Estimates, from a fitted model

For each compound: ML-estimated bandgap [eV]; ML-estimated incompressibility [GPa]; ML-estimated room-temperature thermal conductivity [W m⁻¹ K⁻¹]; ML-estimated atomic volume [Å³]; ML-estimated static relative permittivity
MnS0.85Cr0.15O4 3.82 65 2.76 12.29 8.1
AsHg$_{3}$SbSe$_{3}$ 1.14 28.1 0.431 26.8 32.5
Rb2CuI2Br2 1.53 13.8 0.59 37.1 6.5
Cs2SeBr6 (Fm-3m) 2.19 14.0 0.500 34.1 7.7
CoLi$_{6}$O$_{11}$Te$_{3}$Zn 3.15 55 1.28 12.36 9.4
PrGdO3 (Pnma) 5.28 139 2.14 15.09 26.0
Ge$_{0.45}$Sn$_{0.55}$S 1.35 38.9 0.97 22.8 25.0
hafnium tetrabromide (C2/c) 3.96 12.1 0.88 32.5 6.1
Y$_{0.6}$Gd$_{0.4}$VSe$_{2}$O$_{8}$ 2.67 60 1.71 13.43 15.0
Ge$_{0.41}$Pb$_{0.59}$S 1.30 40.0 0.64 24.2 34.8
Al$_{4}$Ba$_{6}$Lu$_{14}$S$_{33}$ 2.87 68 1.05 23.0 14.2
Sr$_{3}$N$_{0.92}$O$_{0.06}$Sb$_{0.96}$Bi$_{0.04}$ (Pm$\bar{3}$m) 1.09 52 1.64 27.7 25.3
Cs$_{3}$Bi$_{1.25}$Sb$_{0.75}$Br$_{9}$ 2.41 13.7 0.239 38.5 13.0
Fe$_{0.04}$Cu$_{2.96}$Bi$_{6}$S$_{10}$I 0.75 41.9 0.51 24.0 39.8
CuH12Ta2S12 1.98 16.3 1.36 16.20 7.3
BaBiO$_{5}$P (P$\bar{1}$) 3.76 54 1.54 15.43 15.9